crystal & space group & system & functional & remark & result \\
\hline
Cu2 K1 Se4 V1 & Ama2 & - & ML-r2SCAN meta-GGA & - & conduction-band effective mass 4.0 mₑ \\
Dy2 O4 Sr1 (001) surface & Pnma & from the bulk band edges & ML-HSE06 hybrid DFT & 4f levels left out & ionization potential (IP) 6.33 eV \\
a-GeSbSeS (atomic ratio Ge:Sb:Se:S = 13:33:19:35) & - & - & ML-r2SCAN with HSE06's shift & a learned potential made the glass; this method failed a lab check & estimated Eg (Tauc) 1.25 eV \\
ordered Ta₀.₆Nb₀.₄Al₀.₆Ga₀.₄O₄ & P4₂/n & - & ML-r2SCAN and HSE06 & - & electronic part of the relative permittivity (εel) 4.23 \\
Zn3Sn3O6N2 & R-3m & - & ML-HSE06 hybrid DFT & - & estimated band gap 2.35 eV \\
Fdd2 Y3Ge5(011) on Cmcm YSi(001) & - & - & ML-r2SCAN+rVV10 & this method failed a lab check & separation work 1.78 J/m² \\
Ag2 Cd1 Ge1 Se1 Te3 & Cm & - & ML-G0W0 with spin-orbit coupling & - & estimated band gap 0.55 eV \\
amorphous As12Sb9Ga11Te57S11 & - & - & an ML model of a learned potential & - & mass density (ρ) 5.34 g/cc \\